These notes report only estimates from a machine-learned model of what the named methods would give, not calculations or measurements. Some random noise has been added.

The entry for Pt(111)/La-ended La2SiO5(010) (X1 oxyorthosilicate type) with 11.3 Mg atoms per square nanometre between film and substrate (remark: this method failed a lab check: a work of adhesion's change between two substrates) records the surrogate r2SCAN+rVV10 relaxed work of separation as about 2.0 J m-2.
Within the surrogate HSE06 approximation, the interstitial trapping energy (energy before capture minus energy after, neutral charge states throughout) for one Hf atom in an interstitial position bound to the vacancy-centred Ga3V cluster in diamond-cubic Ge (Fd-3m) takes the value 2.39 eV.
We consider As on O's site next to Pd on Zr's site in HfZrO4 (Pc, an ordered alloy), for which the surrogate HSE06 complex binding energy (energy released on pairing) for neutral pair from neutral constituents is 3.21 eV.
What does surrogate r2SCAN give for the relaxed separation energy per unit area of Pd(001)/MoC(10-10) (tungsten carbide type) with O at a coverage of 0.40 ML between film and substrate (remark: not checked against measurements)? 1.7 J m-2.
The table lists the surrogate r2SCAN+rVV10 relaxed adhesion energy (work per area to split the interface, minimized over which surface keeps the impurity) for Cu(111) in contact with ZrO2-ended BaZrO3(001) (cubic perovskite type) across an interface containing 1.2e15 atoms/cm² of H (remark: this method failed a lab check: a work of adhesion's change between two substrates) as 0.7 J m-2.
Modelling Ga on the Si sublattice at an interface site in the ZrPt3/Si(111) stack (remark: an idealized interface) with surrogate r2SCAN, one finds that the segregation energy (negative when the best interface site is more stable than a site inside the semiconductor) is -1.2 eV.
Using surrogate HSE06, we find that the incremental interstitial binding energy for the Au_i defect held at a vacancy with four Mg on neighbouring lattice sites in diamond-cubic germanium (Fd3̄m) (remark: all defects neutral) is 3.6 eV.
For a system consisting of a defect pair of silicon-site antimony and a vanadium interstitial defect in zinc-blende Si₀.₅Ge₀.₅ (F-43m, long-range-ordered alloy), the surrogate HSE06 binding energy (> 0 is attractive) for neutral defects is 0.6 eV.
Within the surrogate HSE06 approximation, the stepwise interstitial binding energy for the complex formed when an extra Hf atom between lattice sites joins a vacancy with three S on neighbouring lattice sites in diamond-cubic Ge (Fd-3m) (remark: all defects neutral) takes the value about 3.1 eV.
Surrogate r2SCAN+rVV10 relaxed separation work (lower of the values for leaving the impurity on the film or on the substrate) for the Al3Sc(111)/CaF2(111) (fluorite type) junction incorporating N at 6.7 atoms per nm² (remark: this method failed a lab check: a work of adhesion's change between two substrates): about 0.8 J m-2.
The surrogate HSE06 value of the binding energy (positive if they attract) (between neutral defects) for H on O's site next to Zn on Sc's site in cubic Sc2O3 (Ia-3) is about 1.5 eV.
In the surrogate HSE06 description of the H-H pair (H_O–Hᵢ) in monoclinic ZrO₂ (P2₁/c), the Eb for neutral pair from neutral constituents (energy released on pairing) is 1.8 eV.
For the Br_S substitutional defect and the Cl-on-S substitution in adjacent positions in the 1L-MoS2 lattice (remark: all defects neutral), surrogate HSE06 gives the pairwise binding energy as 0.8 eV.
